Surrogate-model predictions

At the estimated HSE06 level, Hf-site Ti complexed with Hf-site Be (Ti_Hf–Be_Hf) in monoclinic HfO₂ [P2₁/c] shows a binding energy (positive means attraction) for Be_Hf⁺ + Ti_Hf⁺ -> (Be_Hf–Ti_Hf)²⁺ of 0.39 eV.
According to estimated HSE06, interstitial N complexed with substitutional Sb (Nᵢ–Sb_Ge) in Ge has a binding energy (positive means attraction) for Sb_Ge⁺ + Nᵢ⁰ -> (Sb_Ge–Nᵢ)⁺ of 0.21 eV.
According to surrogate HSE06, interstitial Li next to interstitial Li in β-Ga2O3 [C2/m] has a binding energy (positive means attraction) for Liᵢ⁺ + Liᵢ⁺ -> (Liᵢ–Liᵢ)²⁺ of -0.19 eV.
At the ML-estimated HSE06 level, interstitial N complexed with F-site O (Nᵢ–O_F) in CaF₂ [Fm3̄m] shows a binding energy (positive means attraction) for O_F⁻ + Nᵢ⁰ -> (O_F–Nᵢ)⁻ of 0.54 eV.
At the estimated HSE06 level, Ga on Al's site next to Nb on Al's site in theta-Al2O3 [C2/m] shows a binding energy (positive means attraction) for Fermi energy at the conduction band edge of 0.15 eV.
At the estimated HSE06 level, Ti on In's site next to Y on In's site in zinc-blende InP [F-43m] shows a binding energy (positive means attraction) for neutral defects of 0.03 eV.
At the ML-estimated HSE06 level, interstitial H complexed with N-site Cl (Hᵢ–Cl_N) in GaN shows a binding energy (positive means attraction) for Cl_N²⁺ + Hᵢ⁺ -> (Cl_N–Hᵢ)³⁺ of -0.79 eV.
At the estimated HSE06 level, C on N's site next to interstitial K in beta-Si3N4 [P63/m] shows a binding energy (positive means attraction) for C_N⁻ + Kᵢ⁻ -> (C_N–Kᵢ)²⁻ of -0.1 eV.
According to ML-predicted HSE06, Si-site Te complexed with C-site Lu (Te_Si–Lu_C) in 4H-SiC has a binding energy (positive means attraction) for neutral defects of 1.82 eV.
According to ML-estimated HSE06, O-site Te complexed with Si-site Sn (Te_O–Sn_Si) in alpha-quartz SiO₂ has a binding energy (positive means attraction) for neutral defects of 0.67 eV.
According to ML-HSE06, interstitial Cl complexed with Ti-site Zr (Clᵢ–Zr_Ti) in anatase TiO₂ [I4₁/amd] has a binding energy (positive means attraction) for Zr_Ti⁰ + Clᵢ⁻ -> (Zr_Ti–Clᵢ)⁻ of 0.15 eV.
At the estimated HSE06 level, S-site Se complexed with Zn-site Ag (Se_S–Ag_Zn) in zinc blende ZnS shows a binding energy (positive means attraction) for Ag_Zn⁻ + Se_S⁰ -> (Ag_Zn–Se_S)⁻ of 0.12 eV.
At the ML-HSE06 level, In on the Ga site complexed with O-site I (In_Ga–I_O) in InGaZnO₄ [P2/m] (alloy with ordered site occupancy) shows a binding energy (positive means attraction) for I_O³⁺ + In_Ga⁰ -> (I_O–In_Ga)³⁺ of -0.01 eV.
At the estimated HSE06 level, Al-site Zn complexed with Al-site Sc (Zn_Al–Sc_Al) in AlAs shows a binding energy (positive means attraction) for neutral defects of 0.05 eV.
At the ML-predicted HSE06 level, Zr-site Si complexed with Zr-site Ba (Si_Zr–Ba_Zr) in baddeleyite (ZrO₂) shows a binding energy (positive means attraction) for neutral defects of 1.8 eV.
According to surrogate HSE06, interstitial N complexed with interstitial Cr (Nᵢ–Crᵢ) in Si has a binding energy (positive means attraction) for Crᵢ⁺ + Nᵢ⁻ -> (Crᵢ–Nᵢ)⁰ of 1.89 eV.